ZnHf$_2$O$_5$ [Pca2$_1$], substitutional F on the O site, in the growth that favours it most / ML-r2SCAN with HSE06 band edges (remark: further charges may be stable) / defect formation energy E^f for a mid-gap Fermi level: -0.55 eV
La$_{12}$Ni$_2$B$_2$RhAu [P-62m] / ML-DFT-r2SCAN / bulk modulus B$_0$: 42.5 GPa
Zn$_3$AlAsSe$_3$ [C222$_1$] / ML-DFT-r2SCAN / high-frequency dielectric constant ε$_∞$ (r2SCAN): 6.93
NaSbO$_3$/BaZr$_{0.5}$Ti$_{0.5}$O$_3$ heterojunction, (001) orientation, at the in-plane lattice constant of LSAT / an ML model of a dielectric-dependent hybrid + SOC (remark: this method failed a lab check) / band offset CBM(BaZr$_{0.5}$Ti$_{0.5}$O$_3$) − CBM(NaSbO$_3$): 1.49 eV
UO$_2$Cl$_2$ [Pnma] / ML-DFT-r2SCAN / m$_h$*: 3.00 m0
ordered Na$_2$AlTa$_{0.75}$Nb$_{0.25}$O$_5$ [P2$_1$/m], Nb vacancy / ML-r2SCAN with HSE06 band edges (remark: further charges may be stable) / (0/-) CTL above the VBM: 1.54 eV
Ba$_2$Sc$_2$Zn$_3$MoP$_2$O$_{16}$ [P1] / ML-DFT-r2SCAN (remark: without LO-TO splitting) / highest phonon wavenumber at q = 0 (without LO–TO splitting): 1046 1/cm
BiY$_3$Se$_6$ [P2$_1$/m], V$_{\mathrm{Bi}}$ migration, ion charge: 3, path: the easiest / ML-r2SCAN+rVV10 on a learned potential's paths / migration barrier E$_m$: 1.40 eV
Ca$_2$Au$_6$Y [P-3m1], (10-10) surface / ML-DFT-r2SCAN / H adsorption energy (r2SCAN): -0.12 eV
AlS [R3m], interstitial Cu atom / an ML model of the study of a defect (r2SCAN+rVV10, against HSE06's band edges) (remark: further charges may be stable) / defect formation energy for a midgap Fermi level, minimized over the allowed atomic chemical potentials: 1.12 eV
Pm-3m Mg3NF3(100) on P213 OsSi(100) / ML-r2SCAN+rVV10 with HSE06 band edges / band offset VBM(Mg$_3$NF$_3$) − VBM(OsSi): -2.93 eV
BL AgGaP$_2$Se$_6$ / ML-r2SCAN+rVV10 (remark: this method failed a lab check) / interlayer separation energy: 0.266 J m-2
Au2Bi on Si(111) / ML-r2SCAN with HSE06 band edges (remark: this method failed a lab check) / E$_c$ − E$_F$ at the interface: 0.72 eV
Sr$_6$Ni$_6$Sn$_6$Ir$_7$ [P2/c] / ML-DFT-r2SCAN / plasma frequency ω$_p$: 2.01 eV
Rb$_3$La$_3$Np$_3$Ni$_3$PtSe$_{11}$ [P4/mmm] / ML-r2SCAN+rVV10 / E$_f$: -1.56 eV/atom
LaBiRuO5 [P21/c] / ML-r2SCAN+rVV10 / G-modulus: 41.9 GPa
1L MoTe$_2$ supported on 1T-TaS$_2$ / ML-r2SCAN+rVV10 / work per unit area to rigidly separate the interface: 0.34 J m-2
amorphous Sc0.9Si0.1O1.55 on monolayer MoS2 / ML-r2SCAN with hybrid band edges (remark: a learned potential made the glass; this method failed a lab check) / band offset CBM(Sc$_{0.9}$Si$_{0.1}$O$_{1.55}$) − CBM(MoS$_2$): 2.80 eV
CuRh$_3$Si$_7$ [R-3c] / ML-DFT-r2SCAN / plasma frequency ω$_p$: 3.33 eV
Ca2In8Ga [P4/mmm] / ML-DFT-r2SCAN / ρ(300 K): 22.8 micro-ohm cm
cubic CoSi(100) deposited on monoclinic As$_2$Te$_3$(001) / ML-r2SCAN+rVV10 with HSE06 band edges (remark: this method failed a lab check) / E$_c$ − E$_F$ at the interface: 0.25 eV
CuAl$_2$/SiGe(110) interface / ML-r2SCAN with HSE06 band edges (remark: this method failed a lab check) / E$_c$ − E$_F$ at the interface: 0.77 eV
1L arsenene supported on Ga(010) / ML-r2SCAN+rVV10 with HSE06 band edges (remark: this method failed a lab check) / E$_c$ − E$_F$ at the interface: 0.72 eV
PbSnO$_3$/BaTi$_{0.75}$Ge$_{0.25}$O$_3$ heterojunction, (001) orientation, at the in-plane lattice constant of SrZrO$_3$ / an ML model of a dielectric-dependent hybrid + SOC (remark: this method failed a lab check) / band offset CBM(BaTi$_{0.75}$Ge$_{0.25}$O$_3$) − CBM(PbSnO$_3$): -0.14 eV
molybdenum in palladium at 600 K / ML-DFT-r2SCAN / ΔG$_{seg}$ (bulk → GB): -0.17 eV
Sc$_2$PtSr$_3$ [Cmmm] / ML-DFT-r2SCAN / estimated electronic band gap: 0.00 eV
Ni$_2$In/GaP(001) interface / ML-r2SCAN with HSE06 band edges (remark: this method failed a lab check) / E$_c$ − E$_F$ at the interface: 1.27 eV
cubic ZrB$_{12}$(110) on top of ilmenite-type CaSnO$_3$(01-12) / ML-r2SCAN+rVV10 (remark: this method failed a lab check) / work of interfacial separation: 2.44 J m-2
BL VS$_2$Cl$_2$ / ML-r2SCAN+rVV10 (remark: this method failed a lab check) / interlayer separation energy: 0.223 J m-2
In$_{0.125}$Al$_{0.875}$P/Zn$_{0.875}$Mg$_{0.125}$S$_{0.375}$Se$_{0.5}$Te$_{0.125}$ heterojunction, (001) orientation, at the in-plane lattice constant of GaAs / ML-HSE06 + SOC (remark: this method failed a lab check) / band offset CBM(Zn$_{0.875}$Mg$_{0.125}$S$_{0.375}$Se$_{0.5}$Te$_{0.125}$) − CBM(In$_{0.125}$Al$_{0.875}$P): 0.23 eV
MgPt$_9$Ga$_2$ [P4/mmm] / ML-DFT-PBEsol / G-modulus: 84 GPa
Ti$_{12}$AlCo$_7$Pd$_7$Au$_6$ [P-4m2] / ML-DFT-r2SCAN / bulk modulus B$_0$: 167 GPa